compound, space group, method, phonon-limited resistivity at 300 K [μΩ cm]
NiLuSi, Pnma, ML-r2SCAN, 31